Surrogate-model predictions

* cubic ThN (111) deposited on cubic SrS (100): ML-r²SCAN+rVV10 (remark: this method failed a lab check: work of separation) work of separation 0.7 J/m²
* orthorhombic CoGe$_{2}$ (111) deposited on cubic Au (110): ML-r²SCAN+rVV10 work of separation 2.2 J/m²
* Pnnm CrB4(101) on P-3m1 Sc2C(10-10): ML-r²SCAN+rVV10 work of separation 2.3 J/m²
* cubic Pd$_{3}$Sn (100) deposited on tetragonal BaTiO$_{3}$ (100): ML-r²SCAN+rVV10 (remark: this method failed a lab check: work of separation) work of separation 1.9 J/m²
* tetragonal TiH$_{2}$ (101) deposited on tetragonal HfSiO$_{4}$ (110): ML-r²SCAN+rVV10 (remark: this method failed a lab check: work of separation) work of separation 0.9 J/m²
* cubic Au (111) deposited on cubic TbMg (100): ML-r²SCAN+rVV10 work of separation 3.2 J/m²
* orthorhombic ZrSi (001) deposited on cubic Bi$_{2}$Ir$_{2}$O$_{7}$ (110): ML-r²SCAN+rVV10 work of separation 3.8 J/m²
* tetragonal Ta$_{3}$B$_{2}$ (110) deposited on cubic LaMg (100): ML-r²SCAN+rVV10 work of separation 3 J/m²